Surrogate-model predictions

According to estimated HSE06, Be on Si's site next to Sb on C's site in 4H-SiC (remark: shallow levels aren't counted) has a E(0/-1) − E_VBM of 1.35 eV.
At the ML-HSE06 level, Nb on In's site next to Si on In's site in In0.5Ga0.5As, with In and Ga in alternate (001) planes (the real alloy is mostly random) (remark: shallow levels aren't counted) shows an energy of the +3/+1 transition above the valence band top of 0.05 eV.
According to surrogate HSE06, the P-on-Si substitution next to interstitial Li in α-quartz SiO2 (remark: shallow levels aren't counted) has a ε(+2/0) above the valence band maximum of 4.31 eV.
According to surrogate HSE06, the Zn_Sc-V_Sc complex in cubic Sc2O3 in Ia-3 (remark: shallow levels aren't counted) has a position of the -1/-2 level above the VBM of 2.1 eV.
At the surrogate HSE06 level, the Sc_Sn-Y_Sn pair in cassiterite (SnO2) (remark: shallow levels aren't counted) shows a transition level above valence band (0/-1) of 1.09 eV.
At the surrogate HSE06 level, one F atom in an interstitial position with substitutional As on the Ga site as its nearest neighbour in hexagonal GaN (remark: shallow levels aren't counted) shows a +1/-1 level relative to the VBM of 2.81 eV.
According to ML-HSE06, Sr at a Zn site paired with a Zr_Zn substitution in InGaZnO4 in P2/m (an ordered alloy) has a binding energy (positive if they attract) (Sr_Zn(0) + Zr_Zn(+2) → Sr_Zn–Zr_Zn(+2)) of 0.14 eV.
According to ML-predicted HSE06, a complex of a Ge atom occupying a B site and Re at a B site in cubic BN (remark: shallow levels aren't counted) has a ε(-1/-2) above the valence band maximum of 5.72 eV.